Estimates, from a fitted model

compound | ML-estimated θ_D [K]
RuNi2Hf = 366
LuP2Au = 243
MgZnAsF (space group P4/nmm, #129) = 357
Nb2SbPt = 238
RbCuSn0.02Zr0.98Te3 = 158
Tm4AsNi = 222
LaO3 = 369
Ni5BaTe3 = 225
Ni2Hf2S = 314
Ga2Rb3Br9 = 126
LaCd2Sb2 = 200
Mo3Sb5.8Ti1.2 = 302
Mo0.01Co0.99 (space group I-43m, #217) = 446
Au4AgYb = 178
Rh2CeGe2 (space group P4/nmm, #129) = 290
NiTa5 = 253
Co0.96Ru0.04Si (space group P213) = 613
Re2Au4Te8 = 133
Mo5PTm2 = 337
Pt5GdEu = 229
OMo3 (space group Imm2, #44) = 384
Pt2Zr4S = 218
Ru2KBr7 = 127
PtSn4Pd = 197